Estimates for ideal, clean interfaces

Q: What does ML-r2SCAN+rVV10 give for the interface between CuAu (101) and ReB2 (11−20) (remark: this method has passed no lab check, and failed one on pairs that react)?
A: The work of separation is 3.34 J/m².

Task: estimate the ML-r2SCAN+rVV10 result for P213 PtAl(100) on Fm-3m KCl(100) (remark: this method failed a lab check: work of separation).
Answer: work of separation 0.39 J/m²

Task: estimate the ML-r2SCAN+rVV10 result for the interface between Zn (0001) and YB-terminated YB2 (11−21) (remark: this method has passed no lab check, and failed one on pairs that react).
Answer: work of separation 1.81 J/m²

Q: What does ML-r2SCAN+rVV10 give for a film of SrNb4O6 (001) (P4/mmm) on PdCoO2 (01-12) (R-3m)?
A: The work of separation is 1.82 J/m².

Task: estimate the ML-r2SCAN+rVV10 result for the interface between Ca (001) and Sn-terminated Ti2SnC (0001) (remark: this method has passed no lab check, and failed one on pairs that react).
Answer: work of separation 2.17 J/m²

Task: estimate the ML-r2SCAN+rVV10 result for a film of RbF (100) (Fm-3m) on ZrOS (110) (P2_13).
Answer: work of separation 0.6 J/m²

Task: estimate the ML-r2SCAN+rVV10 result for a film of BaMg2Sb2 (0001) (P-3m1) on TiO2 (101) (P4_2/mnm).
Answer: work of separation 0.92 J/m²

Task: estimate the ML-r2SCAN+rVV10 result for a film of NbSi2 (10-10) (P6_222) on InOF (011) (Fddd) (remark: this method failed a lab check: work of separation).
Answer: work of separation 2.01 J/m²